# Machine-learning estimates for materials that may not exist (not first-principles results)

## AgYBaTe3 [Cmcm], H interstitial, at the chemical potential limit most favorable to the defect
ML-r²SCAN+rVV10 with HSE06 band edges results
remark: further charges may be stable
midgap formation energy: 1.95 eV